Estimated by a model fitted to DFT

HoHg(110) on SiC2N4(110) / surrogate r²SCAN+rVV10 (remark: this method failed a lab check: work of separation) / work of separation 1.42 J/m²
La2Zr2O7(110) on La2Hf2O7(110) / surrogate r²SCAN+rVV10 / work of separation 2.36 J/m²
NbB2(0001) on Pd3S(001) / surrogate r²SCAN+rVV10 / work of separation 4.26 J/m²
HfB2(10-11) on KBr(100) / surrogate r²SCAN+rVV10 (remark: this method failed a lab check: work of separation) / work of separation 0.74 J/m²
AgInS2(101) on CaZn2P2(0001) / surrogate r²SCAN+rVV10 / work of separation 0.68 J/m²
HgIn(11-20) on Cs2O(0001) / surrogate r²SCAN+rVV10 (remark: this method failed a lab check: work of separation) / work of separation 0.46 J/m²
ScS(100) on LaCuO3(01-12) / surrogate r²SCAN+rVV10 / work of separation 5.21 J/m²
Pa(101) on Ni3Sn4(001) / surrogate r²SCAN+rVV10 / work of separation 3.28 J/m²
Cmcm Hf3AlN(001) on Fm-3m Al(111) / surrogate r²SCAN+rVV10 / work of separation 2.65 J/m²
I-42d MgSiAs2(101) on I4/m Ga2Te5(121) / surrogate r²SCAN+rVV10 / work of separation 0.7 J/m²
Ag(110) on LiTl(110) / surrogate r²SCAN+rVV10 / work of separation 1.65 J/m²
PdAs2(100) on Al(100) / surrogate r²SCAN+rVV10 / work of separation 1.7 J/m²
Al(110) on MgSb2O6(101) / surrogate r²SCAN+rVV10 (remark: this method failed a lab check: work of separation) / work of separation 2.87 J/m²
fcc Co(110) on TiS2(0001) / surrogate r²SCAN+rVV10 (remark: this method failed a lab check: work of separation) / work of separation 1.7 J/m²
IrO2(100) on YPd3(100) / surrogate r²SCAN+rVV10 / work of separation 3.38 J/m²
Sc3InN(110) on HgPo(110) / surrogate r²SCAN+rVV10 / work of separation 2.63 J/m²
Cr2AlC(0001) on Bi2Ru2O7(111) / surrogate r²SCAN+rVV10 / work of separation 3.61 J/m²
ScS(100) on LaZn(110) / surrogate r²SCAN+rVV10 / work of separation 1.24 J/m²
In(101) on Tm2O2S(0001) / surrogate r²SCAN+rVV10 (remark: this method failed a lab check: work of separation) / work of separation 0.87 J/m²
Ti3Se4(10-10) on Co2MnGa(110) / surrogate r²SCAN+rVV10 / work of separation 1.88 J/m²
Pm-3n Cr3Si(100) on Fm-3m TaN(100) / surrogate r²SCAN+rVV10 / work of separation 4.35 J/m²
P6/mmm LaZn5(10-10) on Fd-3m PrPt2(100) / surrogate r²SCAN+rVV10 / work of separation 3.06 J/m²
Ni2B(101) on TiSi2(001) (Fddd) / surrogate r²SCAN+rVV10 / work of separation 4.03 J/m²
Fd-3m LuRh2(100) on R-3c PrAlO3(11-20) / surrogate r²SCAN+rVV10 (remark: this method failed a lab check: work of separation) / work of separation 2.03 J/m²
BaPbO3(100) on CdZnTe2(100) [zincblende (110)] / surrogate r²SCAN+rVV10 / work of separation 1.17 J/m²
Cmmm Ta5B6(010) on P21/m MoTe2(001) / surrogate r²SCAN+rVV10 / work of separation 1.08 J/m²
Au(100) on Ru4Si3(001) / surrogate r²SCAN+rVV10 / work of separation 2.81 J/m²
ScN(100) on Zr3GeO8(001) / surrogate r²SCAN+rVV10 / work of separation 1.46 J/m²
PdSe2(001) on YCuS2(100) / surrogate r²SCAN+rVV10 / work of separation 0.42 J/m²
Cmcm SrSn(001) on Fm-3m Co(110) / surrogate r²SCAN+rVV10 / work of separation 1.9 J/m²
V2AlC(10-10) on CrO2(110) / surrogate r²SCAN+rVV10 / work of separation 2.79 J/m²
ScSb(100) on RuP2(101) / surrogate r²SCAN+rVV10 (remark: this method failed a lab check: work of separation) / work of separation 1.85 J/m²